Output of a DFT surrogate (not simulated directly):

ML-r2SCAN+rVV10 predicts that Ca2HIF2 (P4mm) (at 300 K) has a median group speed of heat-conducting phonon modes of 2.3 km s⁻¹.

ML-DFT (r2SCAN) predicts that KAgZrSeS2 (No. 11) (at 300 K) has a median group speed of heat-conducting phonon modes of 2.0 km s⁻¹.

ML-DFT (r2SCAN) predicts that P2MnZrS4 (No. 121) (at 300 K) has a median group speed of heat-conducting phonon modes of 2.6 km s⁻¹.

ML-r2SCAN+U+rVV10 gives Rb3Mg2Br9 (No. 194) (at 300 K) a median group speed of heat-conducting phonon modes of 1.3 km s⁻¹.

ML-r2SCAN+U predicts that MgAlVO4 (No. 91) (at 300 K) has a median group speed of heat-conducting phonon modes of 5.0 km s⁻¹.

ML-DFT (r2SCAN) gives CaTiF6 (R-3m) (at 300 K) a median group speed of heat-conducting phonon modes of 2.7 km s⁻¹.

ML-r2SCAN+rVV10 predicts that Cd4TeSe2O (No. 84) (at 300 K) has a median group speed of heat-conducting phonon modes of 1.4 km s⁻¹.

ML-DFT (r2SCAN) predicts that Rb3AgSi4 (No. 59) (at 300 K) has a median group speed of heat-conducting phonon modes of 1.6 km s⁻¹.

ML-DFT (r2SCAN) gives SrBiMgTaO6 (No. 7) (at 300 K) a median group speed of heat-conducting phonon modes of 2.4 km s⁻¹.

ML-DFT (r2SCAN) predicts that Ga11AlO18 (No. 143) (at 300 K) has a median group speed of heat-conducting phonon modes of 4.0 km s⁻¹.

ML-r2SCAN+rVV10 predicts that Mg2Mn4In12Se3S21 (P-1) (at 300 K) has a median group speed of heat-conducting phonon modes of 2.3 km s⁻¹.

ML-DFT (r2SCAN) predicts that Cu2GaPSe4 (I-4) (at 300 K) has a median group speed of heat-conducting phonon modes of 2.2 km s⁻¹.

ML-DFT (r2SCAN) gives BaSiF6 (barium hexafluorosilicate) (No. 166) (at 300 K) a median group speed of heat-conducting phonon modes of 2.4 km s⁻¹.

ML-r2SCAN+rVV10 predicts that AlSiS3 (No. 2) (at 300 K) has a median group speed of heat-conducting phonon modes of 3.7 km s⁻¹.

ML-DFT (r2SCAN) gives BaZrO2Te (No. 99) (at 300 K) a median group speed of heat-conducting phonon modes of 2.4 km s⁻¹.

ML-r2SCAN+U predicts that Co2FeO5 (Pnma) (at 300 K) has a median group speed of heat-conducting phonon modes of 3.9 km s⁻¹.